# Surrogate-model predictions for materials that may not exist (not simulated directly)

1. Pa-3 PtP2(100) on Cmc21 Ag2GeS3(010): ML-r2SCAN+rVV10 (remark: this method failed a lab check) interface separation energy 1.29 J/m2
2. BaBi2S4 (space group C2/c): ML-r2SCAN meta-GGA B$_{0}$ 25.6 GPa